These calculated values have been blurred a little, so none is exact

Copper interstitial migration in rhombohedral LaAlO3 (charge state +2, unpaired electrons: 1) was studied in approximate DFT-r2SCAN, where its migration barrier for 3D diffusion equals 2.38 eV.

Mn migration by the interstitial mechanism in Cu2O in Pn-3m (cuprite, charge +1, unpaired electrons: 4) was studied in approximate DFT-r2SCAN (remark: In r2SCAN a form with the displaced host atom further from the guest, or the host further rearranged, lies up to 0.3 eV below the lowest compact form), where its migration barrier for 3D diffusion equals 0.76 eV.

Within approximate DFT-r2SCAN, the tantalum–vacancy pair moving on the titanium sublattice in hcp Ti is found to have a migration barrier for 3D diffusion of 1.28 eV.

Within approximate DFT-HSE06, Cl migration by the interstitial mechanism in MoS2 in P63/mmc (bulk 2H, charge +1) is found to have a ΔEm for migration in the (0 0 1) plane of 0.17 eV.